Calculated results with some random noise added

approximate HSE06 gives Ta_Hf–N_i in monoclinic HfO2 (space group P2_1/c) (remark: Ta_Hf–N_i can rearrange into a lower defect; N_i can rearrange into a lower defect) a complex binding energy (Ta_Hf^{1+} + N_i^{2+} ⇌ (Ta_Hf–N_i)^{3+}, > 0 is attractive) of -0.5 eV.